Estimates, from a fitted model

Columns: ML-estimated Knoop hardness [GPa]; ML-estimated temperature of fusion [K]; ML-estimated bulk modulus [gigapascals]; ML-estimated Debye characteristic temperature [K]
tantalum vanadium carbide (Ta0.05V0.95C) | 31.1, 2998, 287, 910
Be3Y2Si6O18 | 11.8, 1882, 157, 680
Pt3W | 5.1, 2109, 292, 300
Co0.96Sm0.0135Tb0.0015Ni0.029SbS0.996 | 9.4, 1336, 113, 400
YMn1.9Fe0.1Si2 (I4/mmm) | 5.8, 1812, 110, 480
AgSbPtSe3 | 1.48, 927, 47.0, 170
PtSb0.57Bi1.215In0.135 (Pa-3, cubic) | 4.90, 1100, 114, 200
tantalum vanadium germanide (Ta0.75V0.25Ge) | 8.0, 1801, 178, 350
scandium iridium palladium carbide (Sc2IrPd5C) | 4.88, 1665, 183, 280
OsSb0.57Bi1.2Sn0.15 | 3.68, 1253, 97, 190
Mg0.98Sr0.02CO3 | 4.36, 1306, 108, 680
MnW2 intermetallic | 10.6, 2375, 284, 360
tin ditelluride (SnTe2) | 0.92, 842, 29.0, 150
cobalt nickel germanide (Co2NiGe2) | 6.3, 1255, 177, 400
gadolinium aluminum germanide (GdAl3Ge3) | 4.57, 1166, 72, 330
Mo0.25Ru0.75 intermetallic (P63/mmc, hexagonal) | 6.1, 2288, 291, 480
Si0.97As0.03 | 9.2, 1476, 89, 580
Nb3Y2 | 1.98, 1702, 85, 220
LuPb2Pt intermetallic | 2.24, 1379, 89, 160
samarium holmium niobium oxide (Sm2HoNbO7) | 8.6, 2286, 142, 440
cesium indium oxide (CsInO2) | 3.28, 1597, 64, 250
Mn0.665Ti1.995Rh5B2 (P4/mbm) | 9.3, 1820, 238, 420
vanadium chromium silicide (V1.8Cr1.2Si) | 12.4, 1956, 193, 620
Sn21Zn25 intermetallic | 2.20, 498, 56, 240
Al8Co17Cr17Cu8Ir17Ni33 (Fm-3m) | 3.12, 1471, 209, 400
Ga0.2Si0.85Bi0.035Sb0.12Pt0.8 | 8.3, 1283, 162, 270
Ta0.01BW0.99 | 29.8, 2984, 373, 550
Ni0.35Rh0.65 intermetallic | 1.33, 1781, 237, 460
yttrium cobalt boride (YCoB4) | 20.6, 2213, 201, 780
KY2AgSe4 | 1.85, 1477, 48.0, 220
B2Mo5O | 14.3, 2304, 304, 500
K7PS6 (P213) | 0.91, 971, 19.8, 220